ML estimates for possibly hypothetical materials (not simulated directly)

formula; symmetry; theory; electron effective mass [electron masses]
BiIn₃Te₆; P3̄1c, No. 163; ML-r2SCAN+rVV10; 0.31
Ra₂Ca₆Al₃AsF₂₈; C2/c, No. 15; ML-r2SCAN; 9.8
ZrSnSiO₆; P3̄, No. 147; ML-r2SCAN+rVV10; 0.87
Na₁₂MgBr₆Cl₈; Cmmm, No. 65; ML-r2SCAN; 0.39
Na2Hf2CrNiO10; P-1; ML-r2SCAN+U; 6.4
C₂₄H₃₈N₄NiO₄P₂S₄; P1̄, No. 2; ML-r2SCAN+rVV10; 14.8
K₂Cu₂ZrS₄; I4̄2m, No. 121; ML-r2SCAN; 0.82
C5H6N3NaO7; P21/m; ML-r2SCAN+rVV10; 5.8
AuAl₂PSe₂; I4̄m2, No. 119; ML-r2SCAN; 0.197
RbMgScF6; Imma; ML-r2SCAN; 7.1
Cs₂Na₃CrCu₂F₁₀; P2₁/c, No. 14; ML-r2SCAN+U; 7.8
FrCr(SeO₃)₂; Pna2₁, No. 33; ML-r2SCAN+U; 2.54
K₂Au₂HfS₄; P1̄, No. 2; ML-r2SCAN+rVV10; 0.57
Rb₂FeGeS₄; I4̄, No. 82; ML-r2SCAN+rVV10; 6.1
SmAg₃Te₃; P2₁, No. 4; ML-r2SCAN+rVV10; 0.51
Rb₂MnSnTe₄; P3̄, No. 147; ML-r2SCAN+rVV10; 0.67
P₂SSe₂; Pnma, No. 62; ML-r2SCAN+rVV10; 0.46
CsRb₂Na₃Tl₂Ga₄Br₂₄; P1̄, No. 2; ML-r2SCAN+rVV10; 1.17
Mg₄CdGa₄Se₂S₉; P1̄, No. 2; ML-r2SCAN; 0.274
N₉H₃F₅O₂; P1̄, No. 2; ML-r2SCAN+rVV10; 15.0
CaGaF₅; Immm, No. 71; ML-r2SCAN; 0.61
Tl₃Y₃SnS₈; R3̄m, No. 166; ML-r2SCAN+rVV10; 0.40
Yb(SCN)₂; C2/c, No. 15; ML-r2SCAN; 2.00
Rb₅AcNb₂I₁₃; Pccm, No. 49; ML-r2SCAN+rVV10; 6.2